Learned estimates of DFT results (not calculations).

Calculations on monoclinic Bi3Er2Sr4AsI14 (Cm) with ML-r2SCAN+rVV10 (remark: 4f levels left out) yield an estimated bandgap energy of 0.80 eV. With ML-DFT (r2SCAN), we obtain for rhombohedral Ti3AlLaPb3O12 (R3c) an estimated bandgap energy of 2.59 eV. With ML-DFT (r2SCAN), we obtain for Ta3V3Co6Ni5Pt15 (P4/mmm) an estimated bandgap energy of 0.00 eV. Calculations on orthorhombic Nb3Ti2Hf (Cmmm) with ML-DFT (PBEsol) yield an estimated bandgap energy of 0.00 eV. With ML-DFT (r2SCAN), we obtain for TmRu2Si2 (I4/mmm) (remark: 4f levels left out) an estimated bandgap energy of 0.00 eV. Calculations on monoclinic Sn7ZnCa4Ba4O16 (Cm) with ML-DFT (r2SCAN) yield an estimated bandgap energy of 1.56 eV. Calculations on monoclinic Be2MgH6 (C2/c) with ML-r2SCAN+rVV10 yield an estimated bandgap energy of 5.12 eV. With ML-TASK, we obtain for BaScHO2 (P3221) an estimated bandgap energy of 4.88 eV. Calculations on orthorhombic NiZrCaO4 (Cmmm) with ML-r2SCAN+U yield an estimated bandgap energy of 3.10 eV. Calculations on tetragonal Tl3RbK3Te17 (I-42d) with ML-r2SCAN+rVV10 yield an estimated bandgap energy of 0.00 eV. Calculations on monoclinic Ca2C2Sn (C2/c) with ML-r2SCAN+rVV10 yield an estimated bandgap energy of 0.00 eV. With ML-DFT (r2SCAN), we obtain for LaPd2Sn (P2/m) an estimated bandgap energy of 0.00 eV.